Surrogate-model predictions

monoclinic HfO2, 1NN complex of the C-on-O substitution with one Na atom in an interstitial position | surrogate HSE06 | binding energy in the neutral charge state: 3.25 eV
zinc-blende BN, substitutional Ti on the B sublattice beside a F atom occupying a N site | ML-estimated HSE06 | reaction energy gain for F_N(0) + Ti_B(-1) → F_N–Ti_B(-1): 2.99 eV
α-Al2O3 [R-3c], K at an interstitial site as a nearest neighbour of the Al interstitial | ML-HSE06 | binding energy of the 0 complex: 1.79 eV
monoclinic ZrO2 [P21/c], Y on Zr's site next to interstitial Cu | ML-HSE06 | neutral complex dissociation energy: 4.57 eV
4H-SiC, V_Si vacancy next to a Cu interstitial | surrogate HSE06 | binding energy of the pair in charge state -3: 4.1 eV
molybdenite (MoS2) [P63/mmc], nearest-neighbour configuration of a single Re atom replacing Mo and the Si_Mo substitutional defect | surrogate HSE06 | E_B (neutral): 1.05 eV
α-quartz SiO2 [P3221], complex of B replacing a Si atom and a P atom occupying an O site | surrogate HSE06 | binding energy, neutral complex from neutral partners: 3.76 eV
wurtzite ZnO [P63mc], Zn-on-O substitution adjacent to Ga substituting for Zn | ML-HSE06 | binding energy for E_F pinned at the valence band's top: -1.51 eV
wurtzite AlN, nearest-neighbor pair of S in place of one N atom and Nb on the Al site | ML-predicted HSE06 | binding energy (positive if they attract) (Nb_Al(+1) + S_N(+1) → Nb_Al–S_N(+2)): -0.32 eV
germanium, Ru_Ge substitutional defect immediately neighbouring one F atom in an interstitial position | ML-predicted HSE06 | binding energy (positive if they attract) (Ru_Ge(+1) + F_i(-1) → Ru_Ge–F_i(0)): 0.62 eV
β-Si3N4, one Ga atom in place of a host Si atom and one As atom in place of a host N atom side by side | estimated HSE06 | binding energy of the pair in charge state +1: 1.93 eV
diamond cubic Si, In on Si's site next to Pd on Si's site | ML-estimated HSE06 | binding energy evaluated at mid-gap: 0.78 eV
HfZrO4 [Pc], Mg substituting for Zr as a nearest neighbour of an extra Be atom between lattice sites, an ordered alloy | ML-HSE06 | Fermi-level-dependent binding energy at mid-gap: 1.48 eV
fluorite CaF2, Hf_Ca substitution next to a H interstitial | estimated HSE06 | binding energy (positive if they attract) (Hf_Ca(+1) + H_i(-1) → Hf_Ca–H_i(0)): 1.21 eV
monoclinic Ga2O3, S on O's site next to Sr on Ga's site | ML-predicted HSE06 | fixed-charge binding energy for S_O(+2) + Sr_Ga(-1) → S_O–Sr_Ga(+1): 1.1 eV
bulk 2H-WSe2, P on Se's site next to interstitial K | surrogate HSE06 | binding energy (positive if they attract) (between neutral defects): 1.82 eV
zinc-blende SiGe, Mn at an interstitial site and the V_Si defect side by side, an ordered alloy | surrogate HSE06 | energy gain upon v_Si(-2) + Mn_i(0) → v_Si–Mn_i(-2): 2.31 eV
bixbyite In2O3 [Ia-3], nearest-neighbour configuration of Ga at a site normally held by O and Ti substituting for In | surrogate HSE06 | energy gain upon Ga_O(+3) + Ti_In(+1) → Ga_O–Ti_In(+4): -0.5 eV
diamond, Co_i-Cu_i pair | ML-predicted HSE06 | fixed-charge binding energy for Co_i(0) + Cu_i(0) → Co_i–Cu_i(0): 2.22 eV
sinoite (Si2N2O), one C atom in place of a host Si atom and the Sn_Si substitutional defect on neighbouring sites | ML-HSE06 | fixed-charge binding energy for C_Si(0) + Sn_Si(0) → C_Si–Sn_Si(0): 0.5 eV
rutile GeO2, nearest-neighbour configuration of a single Li interstitial and a single Cu interstitial | estimated HSE06 | energy lowering upon pairing, Cu_i(0) + Li_i(+1) + e⁻ → Cu_i–Li_i(0): 0.64 eV
crystalline InGaZnO4, with Ga and Zn ordered in rows, Ag atom occupying an In site next to Si on the Ga site | ML-estimated HSE06 | energy gain upon Ag_In(-1) + Si_Ga(+1) → Ag_In–Si_Ga(0): 0.56 eV
zinc-blende InP, Ca_In-Ti_In pair | ML-predicted HSE06 | energy gain upon Ca_In(-1) + Ti_In(+1) → Ca_In–Ti_In(0): 0.39 eV
rhombohedral LaAlO3, Ti_La-Ni_i complex | ML-estimated HSE06 | binding energy (positive if they attract) (Ti_La(+1) + Ni_i(+2) → Ti_La–Ni_i(+3)): 0.68 eV